Estimates, from a fitted model

For each compound: ML-estimated lattice parameter [Å]; ML-estimated Debye temperature Θ_D [K]
CMo2P (space group P63/mmc, #194): 3.29 580
SrZn0.283Ta0.567Ti0.12Ce0.03S3 (space group P4mm, #99): 6.7 261
La0.5Ce0.5C2 (space group I4/mmm, #139): 4.03 297
B6Pt23 (space group Fm-3m, #225): 6.8 223
Bi2Ru (space group P4/nmm, #129): 5.90 190
Na2ZnPb (space group P63/mmc): 5.25 183
CdNi3O (space group Pm-3m, #221): 3.87 300
Li6Br2.94Cl0.06N (space group Fm-3m, #225): 7.6 315
Er4H3C3Se6O18 (space group I213, #199): 10.1 273
BaCoFe2O4 (space group Fm-3m, #225): 6.3 335
Eu2SiBr1.9I0.1O3 (space group I4/m, #87): 7.5 248
DyGe2Mn2 (space group I4/mmm, #139): 4.04 335
Sr3Fe1.05Ir0.95O6 (space group R-3c, #167): 9.2 371
Ca2HoNbO6 (space group Fm-3m, #225): 7.3 497
Mn3OSb (space group Pm-3m, #221): 4.27 290
Eu2OS2 (space group I4/mmm, #139): 4.79 267